MgAl4SiP6 in I212121 by ML-r2SCAN+rVV10 and HSE06 → highest polar longitudinal optical phonon frequency 518 cm⁻¹